crystal & method & remark & work of separation per unit area [J/m^2] \\
\hline
PbF$_{2}$(111) grown on Ca$_{3}$Ti$_{2}$O$_{7}$(100) & ML-r²SCAN+rVV10 & this method failed a lab check & 1.06 \\
SrCuAs(10$\bar{1}$0) grown on GaAs(110) & ML-r²SCAN+rVV10 & this method failed a lab check & 0.75 \\
I4/mmm RbAgO(110) on P4/nmm LaCuOSe(101), fit 2 & ML-r²SCAN+rVV10 & this method failed a lab check & 0.68 \\
P42/m PdS(101) on Pm-3m PbTiO3(110) & ML-r²SCAN+rVV10 & this method failed a lab check & 0.88 \\
FeNi$_{3}$(111) grown on Zr$_{3}$O(0001) & ML-r²SCAN+rVV10 & this method failed a lab check & 4.73 \\
HoRh(110) grown on TiO(20$\bar{1}$) & ML-r²SCAN+rVV10 & this method failed a lab check & 2.31 \\
Er$_{2}$O$_{2}$Se(01$\bar{1}$1) grown on NaBiO$_{3}$(0001) & ML-r²SCAN+rVV10 & this method failed a lab check & 0.61 \\
Fm-3m HfC(100) on Fd-3m Si(110), fit 4 & ML-r²SCAN+rVV10 & this method failed a lab check & 1.96 \\